Machine-learning estimates for known or invented materials

ML-DFT (r2SCAN) run on KBaNbTe4 (I-4) finished: electronic permittivity by r2SCAN = 7.20
ML-r2SCAN+rVV10 with HSE06 band edges run on Ho(10-10)/hexagonal BN(0001) (remark: this method failed a lab check; 4f levels left out) finished: electron barrier = 1.28 eV
ML-DFT (r2SCAN) run on Er5Ga3 on an AlP(001) substrate finished: interface energy = -0.64 J/m²
ML-r2SCAN+rVV10 run on C4H11Br2N (No. 62) finished: formation energy = -0.25 eV per atom
ML-r2SCAN+rVV10 run on amorphous W34Si14Te52 (remark: a learned potential made the glass) finished: Young's modulus = 42.2 GPa
ML-DFT (r2SCAN) run on Sr2ICl3O16 (No. 160) finished: static dielectric constant = 7.0
ML-hybrid DFT (HSE06) run on ZnHfSi2O7 (No. 139) finished: predicted band gap = 5.78 eV
ML-DFT (r2SCAN) run on NiSbSe (No. 10) finished: predicted band gap = 0.00 eV